Rough figures, taken from calculations and perturbed at random

- cubic yttrium(III) oxide, substitutional fluorine impurity at the oxygen site next to a substitutional hafnium impurity at the yttrium site (FO–HfY): approximate DFT-HSE06 transition level above valence band (-1/-2) 4.97 eV
- monoclinic zirconium oxide, substitutional fluorine impurity at the oxygen site next to a vacancy on the zirconium sublattice (FO–VZr): approximate DFT-HSE06 (remark: the host may rearrange around F_O–v_Zr(0); F_O–v_Zr can rearrange into a lower defect) transition level above valence band (0/-3) 1.71 eV
- monoclinic hafnium dioxide [P21/c], substitutional lutetium impurity at the hafnium site next to a substitutional yttrium impurity at the hafnium site (LuHf–YHf): approximate DFT-HSE06 (remark: the host may rearrange around Lu_Hf–Y_Hf(+2); the host may rearrange around Lu_Hf–Y_Hf(+1)) transition level above valence band (+2/+1) 0.41 eV
- wurtzite aluminum nitride [P63mc], substitutional yttrium impurity at the aluminum site next to the nitrogen self-interstitial (Y_Al–N_i): approximate DFT-HSE06 transition level above valence band (-1/-3) 4.75 eV
- low quartz (silicon dioxide), substitutional arsenic impurity at the silicon site next to a substitutional carbon impurity at the oxygen site (AsSi–CO): approximate DFT-HSE06 (remark: As_Si–C_O(+1) can rearrange into a lower defect; As_Si–C_O can rearrange into a lower defect) transition level above valence band (+1/0) 2.92 eV
- tungstenite (tungsten disulphide) [P63/mmc], interstitial hydrogen atom (H_i): approximate DFT-HSE06 transition level above valence band (0/-1) 1.52 eV
- 4H-silicon carbide [P63mc], vacancy on the silicon sublattice (VSi): approximate DFT-HSE06 (remark: v_Si(-4) may not be converged; v_Si can rearrange into a lower defect) transition level above valence band (-3/-4) 3.32 eV
- h-boron nitride, antisite boron on the nitrogen sublattice (BN): approximate DFT-HSE06 transition level above valence band (-1/-2) 4.73 eV
- diamond-cubic germanium, substitutional arsenic impurity next to a substitutional arsenic impurity (AsGe–AsGe): approximate DFT-HSE06 transition level above valence band (+1/0) 0.64 eV
- B4 zinc(II) oxide, substitutional magnesium impurity at the zinc site next to a substitutional sulfur impurity at the oxygen site (MgZn–SO): approximate DFT-HSE06 transition level above valence band (+2/0) 0.45 eV
- hexagonal lanthanum(III) oxide [P-3m1], substitutional aluminum impurity at the lanthanum site next to a substitutional aluminum impurity at the lanthanum site (AlLa–AlLa): approximate DFT-HSE06 transition level above valence band (+1/0) 0.61 eV
- wurtzite gallium(III) nitride, interstitial fluorine atom next to an interstitial fluorine atom (F_i–F_i): approximate DFT-HSE06 transition level above valence band (-1/-2) 2.12 eV
- β-Ga2O3 [C2/m], C on O's site next to S on O's site: approximate DFT-HSE06 (remark: C_O–S_O(+6) may not be converged; C_O–S_O(+4) may not be converged; the host may rearrange around C_O–S_O(+4); the host may rearrange around C_O–S_O(+6)) transition level above valence band (+6/+4) 0.85 eV
- corundum (aluminium oxide), substitutional carbon impurity at the aluminum site next to a vacancy on the oxygen sublattice (CAl–VO): approximate DFT-HSE06 (remark: C_Al–v_O(+3) may not be converged; C_Al–v_O can rearrange into a lower defect) transition level above valence band (+3/+1) 3.21 eV
- diamond cubic silicon, substitutional bismuth impurity next to a substitutional sulfur impurity (BiSi–SSi): approximate DFT-HSE06 transition level above valence band (+1/0) 1.19 eV
- zinc-blende Si0.5Ge0.5, substitutional carbon impurity at the silicon site next to an interstitial hydrogen atom (C_Si–H_i), modeled as an ordered alloy: approximate DFT-HSE06 (remark: C_Si–H_i(+1) can rearrange into a lower defect; C_Si–H_i can rearrange into a lower defect) transition level above valence band (+1/0) 0.02 eV
- InGaZnO4 [P2/m], Sn on In's site next to W on In's site, an ordered alloy: approximate DFT-HSE06 transition level above valence band (+3/+2) 2.28 eV
- ordered Hf0.5Zr0.5O2 [Pc], substitutional tungsten impurity at the hafnium site next to an interstitial hydrogen atom (W_Hf–H_i), modeled as an ordered alloy: approximate DFT-HSE06 transition level above valence band (+1/0) 3.81 eV
- zinc-blende InP [F-43m], O on P's site next to S on P's site: approximate DFT-HSE06 (remark: the host may rearrange around O_P–S_P(0)) transition level above valence band (+2/0) 1.34 eV
- 3C-gallium(III) phosphide, vacancy on the phosphorus sublattice next to an interstitial hydrogen atom (V_P–H_i): approximate DFT-HSE06 (remark: v_P–H_i can rearrange into a lower defect) transition level above valence band (0/-1) 1.5 eV
- zircon-type hafnium orthosilicate, antisite silicon on the hafnium sublattice next to an interstitial hydrogen atom (Si_Hf–H_i): approximate DFT-HSE06 transition level above valence band (+1/-1) 3.68 eV
- wurtzite beryllia [P63mc], vacancy on the oxygen sublattice (VO): approximate DFT-HSE06 (remark: some electrons of v_O(-4) may be the host's own; v_O(-4) has rearranged away from the named sites; v_O(-4) may not be converged; the host may rearrange around v_O(-4)) transition level above valence band (-2/-4) 8.74 eV
- quartz-type germanium oxide, substitutional aluminum impurity at the germanium site next to a substitutional nitrogen impurity at the oxygen site (AlGe–NO): approximate DFT-HSE06 (remark: Al_Ge–N_O(+2) has rearranged away from the named sites; the host may rearrange around Al_Ge–N_O(+2)) transition level above valence band (+2/+1) 1.36 eV
- rhombohedral lanthanum aluminum oxide [R-3c], substitutional fluorine impurity at the oxygen site next to a vacancy on the oxygen sublattice (FO–VO): approximate DFT-HSE06 transition level above valence band (+3/+2) 3.55 eV